Estimates, from a fitted model

# ML-estimated highest phonon frequency [cm⁻¹]; ML-estimated shear modulus [GPa]
La2Ni3Se2 | 230 32
Ni11CuO16 | 630 61
Cs2NaEr0.99Cr0.01F6 (Fm-3m) | 470 20
KVOBr4 | 800 6.0
Mn5Ti5O17 | 730 70
SiV4S8 | 530 45
KBr0.32Cl0.68 (Fm-3m) | 160 9
Sm2CF2 | 510 50